Neural-network predictions for real and hypothetical materials (not calculations):

compound	theory	remark	mean coordination of the cations
non-crystalline Nb0.61P0.39ON	ML-r²SCAN+rVV10	a learned potential made the glass	4.80
non-crystalline 31.6Al2O3·27.6ZrO2·26.3ZnO·14.5HfO2	ML-r²SCAN+rVV10	a learned potential made the glass	5.10
non-crystalline Zr0.72Ca0.14Hf0.14O0.989N0.581	ML-r²SCAN+rVV10	a learned potential made the glass	5.96
non-crystalline Si0.39Al0.31B0.3O1.191N0.336	ML-r²SCAN+rVV10	a learned potential made the glass	3.77
non-crystalline 49.2La2O3·14.8Ta2O5·24.6MgO·11.5HfO2	ML-r²SCAN+rVV10	a learned potential made the glass	6.36
amorphous Al43In42Si15 oxide	ML-r²SCAN+rVV10	a learned potential made the glass	4.86
non-crystalline 78Bi2O3·22La2O3	ML-r²SCAN+rVV10	a learned potential made the glass	5.08
non-crystalline 54.7ZrO2·40TiO2·5.3Nb2O5	ML-r²SCAN+rVV10	a learned potential made the glass	6.19
non-crystalline 75.8HfO2·24.2B2O3	ML-r²SCAN+rVV10	a learned potential made the glass	5.28
non-crystalline 38.9Ga2O3·33.3ZnO·27.8ZrO2	ML-r²SCAN+rVV10	a learned potential made the glass	4.82
non-crystalline 43.4Al2O3·27.9ZrO2·25HfO2·3.7Nb2O5	ML-r²SCAN+rVV10	a learned potential made the glass	5.38
amorphous Zn61Sn33In6 oxide	ML-r²SCAN+rVV10	a learned potential made the glass	4.92
non-crystalline 52SiO2·32ZnO·16GeO2	ML-r²SCAN+rVV10	a learned potential made the glass	4.05
non-crystalline 57.6TiO2·29.4ZnO·13Nb2O5	ML-r²SCAN+rVV10	a learned potential made the glass	5.36
amorphous Ti42Ni31Hf27 oxide	ML-r²SCAN+rVV10	a learned potential made the glass	5.68
amorphous Zr86Al8As6 oxide	ML-r²SCAN+rVV10	a learned potential made the glass	6.29
non-crystalline 24.2Al2O3·32.3ZrO2·29.8HfO2·13.7SiO2	ML-r²SCAN+rVV10	a learned potential made the glass	5.45
amorphous La65Cu35 oxide	ML-r²SCAN+rVV10	a learned potential made the glass	5.81
amorphous Cu51Sr49 oxide	ML-r²SCAN+rVV10	a learned potential made the glass	5.25
non-crystalline 24.2La2O3·46TiO2·29.8ZrO2	ML-r²SCAN+rVV10	a learned potential made the glass	6.46
amorphous Zr84Si16 oxide	ML-r²SCAN+rVV10	a learned potential made the glass	6.11
non-crystalline 48.2Bi2O3·15.8Ta2O5·24.6GeO2·11.4In2O3	ML-r²SCAN+rVV10	a learned potential made the glass	5.32
non-crystalline 63.9GeO2·22.4B2O3·13.6Y2O3	ML-r²SCAN+rVV10	a learned potential made the glass	4.42
non-crystalline 90HfO2·10ZnO	ML-r²SCAN+rVV10	a learned potential made the glass	6.25